ML estimates for real and hypothetical materials (not calculations):

With ML-r²SCAN+U, we obtain for Y2NiTiO6 (space group R-3) an effective mass of holes of 2.64 m_0.

Calculations on a Ga0.625In0.375P/Ga0.125In0.875As heterostructure on In0.4375Al0.5625As0.5P0.5(001) with ML-HSE06 + spin-orbit coupling (remark: this method failed a lab check) yield a conduction-band edge of In0.875Ga0.125As above that of In0.375Ga0.625P of -0.75 eV.

Calculations on a (100) slab of IrY2 (space group I4/mcm, no. 140) with ML-r2SCAN yield a work function Φ of 2.95 eV.

Calculations on Pd17Sn3Ba3 (space group R3m, no. 160) with ML-PBEsol yield a B0 of 118 GPa.

With ML-r²SCAN+rVV10 with HSE06 band edges, we obtain for an InP(110)/AgCuS(010) heterostructure a valence-band edge of InP above that of AgCuS of -0.42 eV.

Calculations on Bi2Cs (space group Fd-3m, no. 227) with ML-r²SCAN+rVV10 yield a heat of formation of -0.37 eV atom⁻¹.

Calculations on SnIn2Zn (space group P4/mmm, no. 123) with ML-r2SCAN yield an average linear thermal expansivity at room temperature of 25.8 ppm/K.

Calculations on SnGa3Ag (space group P21/m, no. 11) with ML-r2SCAN yield a B0 of 59 GPa.

Calculations on Tl6Li2Co5GeMo6O28 (space group Cm) with ML-r²SCAN+U yield a predicted energy band gap of 2.30 eV.

With ML-r2SCAN, we obtain for Au5Ho2F21 (space group P-1, no. 2) an effective mass of holes of 20.6 m_0.

With ML-HSE06, we obtain for IrFe3Tl3Br13 (space group I422, no. 97) a predicted energy band gap of 1.36 eV.

With ML-r2SCAN, we obtain for a-(Ta2O5)0.354(SiO2)0.462(La2O3)0.185 (remark: a learned potential made the glass) a predicted Eg including tail states of 3.96 eV.

With ML-r²SCAN+rVV10 with HSE06 band edges, we obtain for Fm-3m VN(100) on Fm-3m Ar(110) (remark: this method failed a lab check) a Schottky barrier height for electrons of 3.01 eV.

With ML-HSE06 + spin-orbit coupling, we obtain for an Al0.1875Ga0.8125As0.625P0.375/In0.5Ga0.5As0.8125P0.1875 heterostructure on GaAs(001) (remark: this method failed a lab check) a valence-band edge of Al0.1875Ga0.8125As0.625P0.375 above that of In0.5Ga0.5As0.8125P0.1875 of -0.29 eV.

Calculations on a (22-43) slab of SnFe8 (space group R-3, no. 148) with ML-r2SCAN yield a work function Φ of 4.09 eV.

Calculations on CsCeV4O16·4H2O (space group P-4n2, no. 118) with ML-r2SCAN yield a conduction-band effective mass of 30 m_0.